Formula; Symmetry; Theory; Resistivity times mean free path along worst axis [×10⁻¹⁶ Ω m²]
PdScSi2; Cmcm; ML-DFT (r2SCAN); 27.5
AuLa5Ni2; I4/mcm; ML-DFT (r2SCAN); 27.6
Co2ScSn; Cmcm; ML-DFT (r2SCAN); 48.4
CaLaGa; I4/mmm; ML-DFT (r2SCAN); 109